KNaZnP$_2$O$_7$ (space group P2$_1$/c, no. 14), for T = 300 K | ML-r²SCAN+rVV10 | isotope-pure lattice thermal conductivity (LTC): 0.94 W/(m·K)